Machine-learning estimates, not calculations

* TaO2 (100) (P42/mnm)/Ba3SiO5 (110) (I4/mcm): estimated r2SCAN+rVV10 (remark: this method failed a lab check: work of separation) interfacial work of separation 1.92 J/m^2
* YMg (110) (Pm-3m)/NaCl (100) (Fm-3m): estimated r2SCAN+rVV10 (remark: this method failed a lab check: work of separation) interfacial work of separation 0.26 J/m^2
* TiSi2 (021) (Cmcm)/CuInTe2 (110) (I-42d): estimated r2SCAN+rVV10 (remark: this method failed a lab check: work of separation) interfacial work of separation 0.9 J/m^2
* TiAl (001) (P4/mmm)/Mg2Sn (110) (Fm-3m): estimated r2SCAN+rVV10 (remark: this method failed a lab check: work of separation) interfacial work of separation 2.49 J/m^2
* LaNi2 (100) (Fd-3m)/Ag2BaSnSe4 (001) (I222): estimated r2SCAN+rVV10 (remark: this method failed a lab check: work of separation) interfacial work of separation 2.26 J/m^2
* GaN (100) (F-43m)/ZnSnSb2 (100) (I-42d): estimated r2SCAN+rVV10 interfacial work of separation 2.48 J/m^2
* Sc5Ge3 (10-10) (P63/mcm)/WC (10-10) (P-6m2): estimated r2SCAN+rVV10 interfacial work of separation 3.64 J/m^2
* Pt2Si (100) (I4/mmm)/InGaP2 (001) (P-4m2) [zincblende (100)]: estimated r2SCAN+rVV10 (remark: this method failed a lab check: work of separation) interfacial work of separation 1.65 J/m^2
* Sn (100) (I41/amd)/Mg (10-10) (P63/mmc): estimated r2SCAN+rVV10 interfacial work of separation 1.29 J/m^2
* HfSe3 (10-1) (P21/m)/ZnTe (110) (F-43m): estimated r2SCAN+rVV10 interfacial work of separation 0.25 J/m^2
* CuAu(101) on ZrO2-ended BaZrO3(001) (cubic perovskite structure): estimated r2SCAN+rVV10 (remark: this method failed a lab check: a work of adhesion's change between two substrates) interfacial work of separation 1.08 J/m^2
* Co (110) (Fm-3m)/AgSbF6 (110) (Ia-3): estimated r2SCAN+rVV10 (remark: this method failed a lab check: work of separation) interfacial work of separation 1.96 J/m^2